Approximate values: calculated results with some random noise added.

For the change in the band offsets of Si$_{0.75}$Ge$_{0.25}$ relative to Si for the O interstitial at the interface between Si$_{0.75}$Ge$_{0.25}$ and the Si(110) substrate (1.19×10¹⁴ per cm²) (remark: the alloy is an ordered stand-in), the approximate HSE06 value is about 0.0 eV.
Within approximate HSE06, the band offset shift (In$_{0.5}$Al$_{0.5}$P − In$_{0.5}$Ga$_{0.5}$P) for Bi in place of P at the interface of In0.5Al0.5P on In0.5Ga0.5P(001) (1.55×10¹⁴ per cm²) comes to 0.0 eV.
Turning to antimony occupying the arsenic site at the boundary between the Al$_{0.5}$Ga$_{0.5}$As layer and the underlying GaAs(001) (0.78×10¹⁴ per cm²), the approximate r²SCAN band offset shift (Al$_{0.5}$Ga$_{0.5}$As − GaAs) amounts to about 0.0 eV.
Within approximate HSE06, the band offset shift (Si − Si$_{0.75}$Ge$_{0.25}$) for the Si/Si$_{0.75}$Ge$_{0.25}$(001) heterojunction with O incorporated interstitially at the interface (1.66×10¹⁴ per cm²) (remark: the alloy is an ordered stand-in; a nearly equal site gives another shift) comes to about -0.07 eV.
Approximate HSE06 | the O interstitial at the interface between Si$_{0.75}$Ge$_{0.25}$ and the Si(110) substrate (1.19×10¹⁴ per cm²) (remark: the alloy is an ordered stand-in) | change in the band offsets of Si$_{0.75}$Ge$_{0.25}$ relative to Si | -0.01 eV
Estimated change in the band offsets of Si$_{0.5}$Ge$_{0.5}$ relative to Ge for Pb in place of Ge or Si at the interface of Si0.5Ge0.5 on Ge(001) (1.55×10¹⁴ per cm²) (remark: the alloy is an ordered stand-in) (approximate HSE06): about 0.0 eV.
Evaluating the change in the band offsets of GaP relative to Si for substitutional Sn on the Si site at the GaP/Si(001) interface (1.69×10¹⁴ per cm²) with approximate r²SCAN gives about 0.02 eV.
Using approximate HSE06, we find that the band offset shift (Si − Si$_{0.75}$Ge$_{0.25}$) for C substituting for Ge or Si at the Si/Si$_{0.75}$Ge$_{0.25}$(001) interface (1.66×10¹⁴ per cm²) (remark: the alloy is an ordered stand-in) is 0.00 eV.
Evaluating the change in the band offsets of Si$_{0.75}$Ge$_{0.25}$ relative to Si for C substituting for Ge or Si at the Si$_{0.75}$Ge$_{0.25}$/Si(001) heterointerface (1.69×10¹⁴ per cm²) (remark: the alloy is an ordered stand-in) with approximate HSE06 gives 0.02 eV.
For a system consisting of phosphorus occupying the arsenic site at the boundary between the In$_{0.25}$Ga$_{0.75}$As layer and the underlying GaAs(001) (1.56×10¹⁴ per cm²), the approximate r²SCAN band offset shift (In$_{0.25}$Ga$_{0.75}$As − GaAs) is about -0.01 eV.
Using approximate HSE06, we find that the band offset shift (Al$_{0.5}$Ga$_{0.5}$As − GaAs) for antimony occupying the arsenic site at the boundary between the Al$_{0.5}$Ga$_{0.5}$As layer and the underlying GaAs(001) (1.56×10¹⁴ per cm²) is about -0.03 eV.
Note on an interfacial Sn_Ge or Sn_Si defect in the Ge/Si(001) heterostructure (1.69×10¹⁴ per cm²): band offset shift (Ge − Si) with approximate r²SCAN is about 0.01 eV.
The approximate HSE06 band offset shift (In$_{0.5}$Ga$_{0.5}$P − GaAs) for interfacial Bi occupying As or P lattice sites in the In$_{0.5}$Ga$_{0.5}$P/GaAs(001) heterostructure (1.56×10¹⁴ per cm²) is about 0.01 eV.
Method: approximate HSE06; property: band offset shift (AlN − GaN); structure: Mn in place of Al or Ga at the interface of AlN on GaN(0001) (2.85×10¹⁴ per cm²) (remark: a nearly equal site gives another shift); value: about -0.2 eV.
For interfacial Sc occupying Al or Ga lattice sites in the Al$_{0.25}$Ga$_{0.75}$N/GaN(0001) heterostructure (2.85×10¹⁴ per cm²), the approximate HSE06 band offset shift (Al$_{0.25}$Ga$_{0.75}$N − GaN) is about -0.01 eV.
In the case of antimony occupying the arsenic site at the boundary between the AlAs layer and the underlying GaAs(001) (1.56×10¹⁴ per cm²), the band offset shift (AlAs − GaAs) from approximate r²SCAN is 0.0 eV.
